Neural-network predictions for known or invented materials (not simulated directly)

With ML-r2SCAN with HSE06 band edges, we obtain for ScSi on AlGaN2(000-1) (remark: this method failed a lab check) an n-SBH of 1.74 eV. Calculations on an YCu₅ contact to 6H-SiC (000-1) with ML-r2SCAN with HSE06 band edges (remark: this method failed a lab check) yield an n-SBH of 1.73 eV. Calculations on a Re₂P contact to Si (110), with As segregated at the interface with ML-r2SCAN with HSE06 band edges (remark: this method failed a lab check) yield an n-SBH of 0.34 eV. Calculations on a ZrIr₂ contact to 6H-SiC (000-1) with ML-r2SCAN with HSE06 band edges (remark: this method failed a lab check) yield an n-SBH of 0.98 eV.